ML estimates for known or invented materials (not first-principles results)

[ML-r2SCAN+rVV10 with HSE06 band edges] monolayer h-BN/As(0001) (remark: this method failed a lab check): Schottky barrier Φ_n = 3.28 eV
[ML-r2SCAN+rVV10 with HSE06 band edges] monolayer WS₂/NbN(100) (remark: this method failed a lab check): Schottky barrier Φ_n = 0.24 eV
[ML-r2SCAN+rVV10 with HSE06 band edges] monolayer MoSe2 on Zn(10-10) (remark: this method failed a lab check): Schottky barrier Φ_n = 0.71 eV
[ML-r2SCAN+rVV10 with HSE06 band edges] monolayer α-In2Se3 (octahedral In down) on Mo(110) (remark: this method failed a lab check): Schottky barrier Φ_n = 0.19 eV
[ML-r2SCAN+rVV10 with HSE06 band edges] monolayer h-BN/TaC(100) (remark: this method failed a lab check): Schottky barrier Φ_n = 2.00 eV
[ML-r2SCAN+rVV10 with HSE06 band edges] monolayer PbI₂/VN(100) (remark: this method failed a lab check): Schottky barrier Φ_n = -0.32 eV
[ML-r2SCAN+rVV10 with HSE06 band edges] monolayer PtSe2 on Ga(010) (remark: this method failed a lab check): Schottky barrier Φ_n = 0.89 eV
[ML-r2SCAN+rVV10 with HSE06 band edges] monolayer SnSe₂/Co(10-10) (remark: this method failed a lab check): Schottky barrier Φ_n = 0.33 eV